# Machine-learning estimates for known or invented materials (not first-principles results)

ML-r²SCAN predicts that the (100) surface plane of half-Heusler SnCoTi has a γ$_{surf}$ of 1.65 J m⁻².